Surrogate-model predictions

ML-predicted r²SCAN+rVV10 run on Pm-3m LuPd(100) on Fd-3m LaRh2(100) finished: work per unit area to separate the interface into two free surfaces = 3.4 J m⁻²
ML-predicted r²SCAN+rVV10 run on film of Pm-3m Ti3AlN (111) on P4/mmm PdHg (101) finished: work per unit area to separate the interface into two free surfaces = 3.4 J m⁻²
ML-predicted r²SCAN+rVV10 run on film of R-3c NdAlO3 (11-20) on Pna21 LiB3O5 (100) finished: work per unit area to separate the interface into two free surfaces = 1.6 J m⁻²
ML-predicted r²SCAN+rVV10 run on film of I4/mmm Y2BiO2 (001) on Pm-3m ZrIr3 (110) finished: work per unit area to separate the interface into two free surfaces = 3.5 J m⁻²